compound, space group, functional, valence-band spin splitting [meV]
ordered LaAl₀.₅Ga₀.₅O₃, P4/mbm, ML-r2SCAN+SOC, 0.00
ZnGaAlTeSe₃, P1, ML-r2SCAN+SOC, 0.64
K₂ThCl₆, Fm-3m, ML-r2SCAN+SOC, 0.00
SrZn₂Se₂, P-3m1, ML-r2SCAN+SOC, 0.00
FrNbB₂O₆, Pmn2₁, ML-r2SCAN+SOC, 0.21
CsLiI2, Cmc21, ML-r2SCAN+SOC, 0.22
BaGaF₅, Immm, ML-r2SCAN+SOC, 0.00
AgInSeO, I2₁2₁2₁, ML-r2SCAN+SOC, 10.87
ordered Na₁.₅Li₀.₅SrMgF₆, P2₁/c, ML-r2SCAN+SOC, 0.00
Ca3(VO)2(PO4)4, P-1, ML-r2SCAN+SOC, 0.00
KSrI₃, Cmcm, ML-r2SCAN+SOC, 0.00
MgGa₂Br₈, C2/m, ML-r2SCAN+SOC, 0.00
CuMg₂TlTe₄, I-42m, ML-r2SCAN+SOC, 0.08
Sr₂MgWO₆, P-1, ML-r2SCAN+SOC, 0.00
Cd₂V₂O₇, Fd-3m, ML-r2SCAN+SOC, 0.00
Rb₄NpAl₈Os₃Cl₃₂, C2/c, ML-r2SCAN+SOC, 0.00